Estimates for ideal, clean interfaces

{"formula": "Pn-3m SiC2N4(100) on Fm-3m Li2Te(110)", "xc": "estimated r2SCAN+rVV10", "work of interfacial separation [J m⁻²]": 1.2}
{"formula": "ZrIr₃(100) [Pm-3m] on a SrTl(110) [Pm-3m] substrate", "xc": "estimated r2SCAN+rVV10", "work of interfacial separation [J m⁻²]": 3.1}
{"formula": "Pm-3n V3Ge(100) on Pnma Pt2Ge3(201)", "xc": "estimated r2SCAN+rVV10", "work of interfacial separation [J m⁻²]": 3.3}
{"formula": "IrO₂(101) [P4₂/mnm] on a TaNi₃(010) [Pmmn] substrate", "xc": "estimated r2SCAN+rVV10", "work of interfacial separation [J m⁻²]": 4.6}
{"formula": "Zr(10-10) [P6₃/mmc] on a Re(0001) [P6₃/mmc] substrate", "xc": "estimated r2SCAN+rVV10", "work of interfacial separation [J m⁻²]": 4.6}
{"formula": "R-3m Bi(01-12) on P6/mmm YbSi2(11-21)", "xc": "estimated r2SCAN+rVV10", "work of interfacial separation [J m⁻²]": 0.9}
{"formula": "I41md NbAs(001) on P6/mmm YB2(11-20)", "xc": "estimated r2SCAN+rVV10", "work of interfacial separation [J m⁻²]": 3.4}
{"formula": "La₁₀Si₈O₃(10-10) [P6/mmm] on a Ta₂N(11-2-1) [P-31m] substrate", "xc": "estimated r2SCAN+rVV10", "work of interfacial separation [J m⁻²]": 2.6}
{"formula": "Fd-3m PrMg2(111) on Pnma BaCO3(100)", "xc": "estimated r2SCAN+rVV10", "remark": "this method failed a lab check: work of separation", "work of interfacial separation [J m⁻²]": 0.8}
{"formula": "F-43m CdS(110) on F-43m LiZnN(110)", "xc": "estimated r2SCAN+rVV10", "work of interfacial separation [J m⁻²]": 0.9}
{"formula": "Pm-3m HfRu(100) on P-3m1 SnS2(0001)", "xc": "estimated r2SCAN+rVV10", "remark": "this method failed a lab check: work of separation", "work of interfacial separation [J m⁻²]": 4}
{"formula": "GaAs(110) [F-43m] on a Ca₃GeO(121) [Imma] substrate", "xc": "estimated r2SCAN+rVV10", "work of interfacial separation [J m⁻²]": 1.1}
{"formula": "ZnCr₂O₄(100) [Fd-3m] on a LaSeF(10-10) [P6₃/mmc] substrate", "xc": "estimated r2SCAN+rVV10", "work of interfacial separation [J m⁻²]": 1.5}
{"formula": "PtGe(101) [Pnma] on a Ta₂C(01-11) [P-3m1] substrate", "xc": "estimated r2SCAN+rVV10", "work of interfacial separation [J m⁻²]": 3.1}
{"formula": "Ti(0001) [P6₃/mmc] on a KHgF₃(110) [Pm-3m] substrate", "xc": "estimated r2SCAN+rVV10", "remark": "this method failed a lab check: work of separation", "work of interfacial separation [J m⁻²]": 4.8}
{"formula": "Fdd2 Y3Ge5(010) on Pmmn RuB2(001)", "xc": "estimated r2SCAN+rVV10", "work of interfacial separation [J m⁻²]": 3.2}
{"formula": "Ti₃Se₄(10-10) [P6₃/m] on an InGaAs₂(100) [P-4m2] [zincblende (110)] substrate", "xc": "estimated r2SCAN+rVV10", "remark": "this method failed a lab check: work of separation", "work of interfacial separation [J m⁻²]": 1}
{"formula": "Fm-3m K2PdCl6(110) on Pnma Bi2S3(100)", "xc": "estimated r2SCAN+rVV10", "work of interfacial separation [J m⁻²]": 0.2}
{"formula": "Cu(111) [Fm-3m] on a MnSe(100) [Fm-3m] substrate", "xc": "estimated r2SCAN+rVV10", "remark": "this method failed a lab check: work of separation", "work of interfacial separation [J m⁻²]": 1.3}
{"formula": "Se(10-10) [P3₁21] on an AlF₃(0001) [R-3c] substrate", "xc": "estimated r2SCAN+rVV10", "work of interfacial separation [J m⁻²]": 0.2}
{"formula": "Pt₂Si(101) [I4/mmm] on a Bi₂O₂Se(101) [I4/mmm] substrate", "xc": "estimated r2SCAN+rVV10", "remark": "this method failed a lab check: work of separation", "work of interfacial separation [J m⁻²]": 0.9}
{"formula": "Fd-3m Si(110) on I-42d MgGeP2(100)", "xc": "estimated r2SCAN+rVV10", "work of interfacial separation [J m⁻²]": 1.7}
{"formula": "P63/mmc Tc(10-10) on P63/mmc V2AlC(0001)", "xc": "estimated r2SCAN+rVV10", "work of interfacial separation [J m⁻²]": 5.5}
{"formula": "TiTe₂(0001) [P-3m1] on an AlP(111)A [F-43m] substrate", "xc": "estimated r2SCAN+rVV10", "remark": "this method failed a lab check: work of separation", "work of interfacial separation [J m⁻²]": 0.6}
{"formula": "film of CuAu(101) on Bi₂O₃(−101) (bismite structure)", "xc": "estimated r2SCAN+rVV10", "remark": "this method failed a lab check: a work of adhesion's change between two substrates", "work of separation (WoS) [J m⁻²]": 0.9}
{"formula": "Ti₃AlC₂(0001) [P6₃/mmc] on a ZrSi(111) [Cmcm] substrate", "xc": "estimated r2SCAN+rVV10", "work of interfacial separation [J m⁻²]": 3.7}
{"formula": "film of Ba(110) on Sr-terminated SrHfO₃(010) (orthorhombic perovskite structure)", "xc": "estimated r2SCAN+rVV10", "remark": "this method failed a lab check: a work of adhesion's change between two substrates", "work of separation (WoS) [J m⁻²]": 0.8}
{"formula": "Im-3m Na(110) on R-3c LaCuO3(01-12)", "xc": "estimated r2SCAN+rVV10", "work of interfacial separation [J m⁻²]": 3}
{"formula": "Fm-3m Ag(111) on R-3m NaHF2(11-20)", "xc": "estimated r2SCAN+rVV10", "remark": "this method failed a lab check: work of separation", "work of interfacial separation [J m⁻²]": 0.4}
{"formula": "YSi₂(11-20) [P6/mmm] on a KCl(110) [Fm-3m] substrate", "xc": "estimated r2SCAN+rVV10", "remark": "this method failed a lab check: work of separation", "work of interfacial separation [J m⁻²]": 0.3}
{"formula": "Nb₃B₂(100) [P4/mbm] on a NbRu(111) [P4/mmm] substrate", "xc": "estimated r2SCAN+rVV10", "work of interfacial separation [J m⁻²]": 5.3}
{"formula": "NbRu(111) [P4/mmm] on a CdTe(110) [F-43m] substrate", "xc": "estimated r2SCAN+rVV10", "remark": "this method failed a lab check: work of separation", "work of interfacial separation [J m⁻²]": 2}